Estimates for ideal, clean interfaces

TaAs2(20-1) deposited on Ca(111)
functional: ML-r2SCAN+rVV10
work of separation W_sep: 2.39 J/m2

ScPt3(110) deposited on SiSe2(110)
functional: ML-r2SCAN+rVV10
remark: this method failed a lab check: work of separation
work of separation W_sep: 1.35 J/m2

GaO2H(100) deposited on Te(10-10)
functional: ML-r2SCAN+rVV10
work of separation W_sep: 0.27 J/m2

HfGe2(010) deposited on SrNbO3(101)
functional: ML-r2SCAN+rVV10
work of separation W_sep: 2.1 J/m2